{"compound": "W(110) coating on La2O3(0001)", "method": "ML-r2SCAN+rVV10", "remark": "this method failed a lab check", "work of separation [J/m²]": 1.62}